These calculated values have been blurred a little, so none is exact.

Turning to the point defect Zn(Y) in bixbyite Y2O3 (remark: the host may rearrange around Zn_Y(+1)), the approximate DFT (r2SCAN) (+/0) charge transition level above the VBM amounts to 0.08 eV.
Approximate PBE0 | the (H(i)–Cu(Zn)) defect complex in wurtzite ZnO | (+/0) charge transition level above the VBM | 1.78 eV
With exchange and correlation described by approximate DFT (r2SCAN), the (+/0) charge transition level above the VBM for the (O(i)–Mg(Si)) defect complex in 4H-SiC is 0.21 eV.
Our approximate hybrid DFT (HSE06) estimate of the (3-/4-) charge transition level above the VBM for a vacancy of Zn next to a vacancy of Zn in InGaZnO4 (P2/m, an ordered alloy) (remark: v_Zn–v_Zn(-4) may not be converged; v_Zn–v_Zn can rearrange into a lower defect) is about 1.91 eV.
Our approximate hybrid DFT (HSE06) estimate of the (0/2-) charge transition level above the VBM for the (Y(Hf)–Sc(Hf)) defect complex in polar orthorhombic HfO2 (Pca2_1, no. 29) (remark: the host may rearrange around Sc_Hf–Y_Hf(0)) is 0.71 eV.
The approximate hybrid DFT (HSE06) number for the (0/-) charge transition level above the VBM of the (Se(Si)–Al(Si)) defect complex in diamond cubic Si (remark: at or just beyond a band edge in HSE06) is about 1.42 eV.
We report the approximate DFT (r2SCAN) (2-/4-) charge transition level above the VBM for the (V(O)–V(O)) defect complex in α-BeO (remark: v_O–v_O(-4) may not be converged) as about 8.16 eV.
Going by approximate hybrid DFT (HSE06), the (4+/2+) charge transition level above the VBM for the (V(O)–V(O)) defect complex in argutite (GeO2) (remark: v_O–v_O(+4) may not be converged) should be about 1.25 eV.
What does approximate hybrid DFT (HSE06) give for the (0/-) charge transition level above the VBM of the point defect Al(Si) in 3C-SiC (F-43m, no. 216) (remark: Al_Si(0) may not be converged)? about 0.0 eV.
When C on Al's site next to interstitial H in α-Al2O3 (R-3c) (remark: C_Al–H_i(-4) can rearrange into a lower defect; some electrons of C_Al–H_i(-4) may be the host's own; C_Al–H_i(-4) may not be converged; the host may rearrange around C_Al–H_i(-3)) is treated with approximate DFT (r2SCAN), the (3-/4-) charge transition level above the VBM is about 6.69 eV.
Within approximate DFT (r2SCAN), the (-/2-) charge transition level above the VBM for the (C(i)–Au(Si)) defect complex in diamond cubic Si (Fd-3m, no. 227) (remark: Au_Si–C_i(-1) can rearrange into a lower defect; Au_Si–C_i can rearrange into a lower defect) comes to 0.65 eV.
The approximate PBE0 number for the (-/2-) charge transition level above the VBM of the point defect V(Al) in θ-Al2O3 is about 3.1 eV.
Note that the approximate PBE0 (-/2-) charge transition level above the VBM for the (La(Hf)–F(O)) defect complex in HfZrO4 (Pc, no. 7, ordered alloy) is about 6.13 eV.
In this work, the (4+/2+) charge transition level above the VBM for the (V(P)–O(P)) defect complex in ZB InP (remark: the host may rearrange around O_P–v_P(+2); at or just beyond a band edge in HSE06) at the approximate hybrid DFT (HSE06) level is about -0.30 eV.
For Hf on Al's site next to Zr on Al's site in alpha-Al2O3 (R-3c), the (0/-) charge transition level above the VBM at the approximate hybrid DFT (HSE06) level of theory is about 6.8 eV.
